Estimated by a model fitted to DFT

estimated r2SCAN+rVV10 run on CuZn(110)/orthorhombic perovskite-type NaTaO3(120) interface (remark: this method failed a lab check: a work of adhesion's change between two substrates) finished: ideal work of separation (W_sep) = 0.55 J/m2
estimated r2SCAN+rVV10 run on R-3 MgPdF6(01-12) on Pnma GdAlO3(001) finished: separation work = 2.94 J/m2
estimated r2SCAN+rVV10 run on RbAlF4(111) [P4/mbm] covered by Rb2SnCl6(100) [Fm-3m] finished: separation work = 0.41 J/m2
estimated r2SCAN+rVV10 run on CaMoO4(101) [I4_1/a] covered by Ag2ZnSiS4(010) [Pc] finished: separation work = 0.59 J/m2
estimated r2SCAN+rVV10 run on Fm-3m VH2(111) on P4/mmm FePt(101) finished: separation work = 3.14 J/m2
estimated r2SCAN+rVV10 run on Cu3Al(021) [Pmmn] covered by YCu5(0001) [P6/mmm] finished: separation work = 3.38 J/m2
estimated r2SCAN+rVV10 run on Fm-3m Ir(100) on R-3m CuInO2(11-20) (remark: this method failed a lab check: work of separation) finished: separation work = 2.13 J/m2
estimated r2SCAN+rVV10 run on NiGe(001) [Pnma] covered by HoTe(100) [Fm-3m] finished: separation work = 1.48 J/m2
estimated r2SCAN+rVV10 run on AgGaS2(110) [I-42d] covered by Sc2C(01-11) [P-3m1] (remark: this method failed a lab check: work of separation) finished: separation work = 2.18 J/m2
estimated r2SCAN+rVV10 run on P-6m2 MoC(10-10) on Pm-3m BaSnO3(100) (remark: this method failed a lab check: work of separation) finished: separation work = 1.78 J/m2
estimated r2SCAN+rVV10 run on YbIn(111) [Pm-3m] covered by Co2AlSi2(0001) [P-3m1] finished: separation work = 2.48 J/m2
estimated r2SCAN+rVV10 run on Te(10-10) [P3_121] covered by PdSe2(001) [Pbca] finished: separation work = 0.39 J/m2